Note: every value here is a machine-learned estimate of the named method's result; none was calculated or measured. Some random noise has been added.

This section concerns a substitutional sulfur atom at the interface that Si(111) forms with TiGe2 (C54) (remark: an idealized interface), whose segregation energy (negative when the best interface site is more stable than a site inside the semiconductor) in ML-predicted r²SCAN is about -1.7 eV.
With ML-predicted HSE, the pair binding energy for neutral pair from neutral constituents (positive if bound) for an Ag–Ge defect pair (Ag(i)–Ge(Si)) in diamond cubic Si (Fd-3m, #227) is 0.05 eV.
Property: binding energy (positive means attraction) for neutral defects; system: a tellurium–fluorine defect pair (Te_Se–F_i) in 2H-WSe2; ML-predicted HSE value: 0.3 eV.
Density functional theory with ML-predicted r2SCAN+rVV10 puts the work of separation after relaxation for a layer of Nb(110) on a substrate of HfSi2(111) with 1.3e15 oxygen atoms per square centimetre sandwiched between them (remark: this method has passed no lab check, and failed one on pairs that react) at about 1.12 J/m2.
ML-predicted HSE predicts the attachment energy (one extra neutral interstitial joining a neutral cluster, positive if bound) for the complex formed when carbon at an interstitial site joins a single N2V defect in germanium (Ge) to be 3.1 eV.
At the ML-predicted HSE level, the binding energy of the complex (energy released on pairing) for neutral defects for O on Se's site next to S on Se's site in 2H-WSe2 (P63/mmc) is -0.1 eV.
Modelling the TiN(001)/Ta-terminated Ta2AlC(0001) boundary decorated with carbon at an areal density of 9.2 nm^-2 (remark: this method has passed no lab check, and failed one on pairs that react) with ML-predicted r2SCAN+rVV10, one finds that the relaxed interfacial work of separation is 1.9 J/m2.
For the C$_{i}$-Cu$_{i}$ complex in alpha-gallium nitride, the binding energy E$_{b}$ (neutral pair from neutral constituents, positive = bound) at the ML-predicted HSE level of theory is about 2.2 eV.
Density functional theory with ML-predicted HSE puts the E_bind for neutral defects (energy released on pairing) for Li_i-S_i in 4H-carborundum at about 2.3 eV.
